ML-DD-RSH-CAM gives interstitial N in C12H18N6O (C2/c) (remark: further charges may be stable) an ε(+1/0) − E_v of 2.11 eV.